Neural-network predictions for known or invented materials

Q: What does ML-r²SCAN+rVV10 with HSE06 band edges give for Fd-3m ZnRh2O4(110) on Cm AlGa3N4(010) [wurtzite (11-20)]?
A: The valence band discontinuity ΔEv (positive if higher in the film) is 0.35 eV.

Task: estimate the ML-r²SCAN+rVV10 result for the (100) surface of In2Si36Ge22SbAs7 [P-4m2].
Answer: surface energy 1.30 J/m2

Task: estimate the ML-r²SCAN+rVV10 result for a (110)-oriented surface of CsSnI3 (cesium tin triiodide) [Pm-3m] (from the bulk band edges).
Answer: ionisation energy 4.48 eV

Task: estimate the ML-r2SCAN result for the (10-10) surface of Mo2NiP3 [P63/mmc].
Answer: surface energy 1.81 J/m2